# ML estimates for materials that may not exist (not calculations)

ML-r2SCAN+rVV10 with HSE06 band edges run on Fd-3m HfW2(100) on Ama2 Sr2GeSe4(100) (remark: this method failed a lab check) finished: barrier height ΦBn = 0.61 eV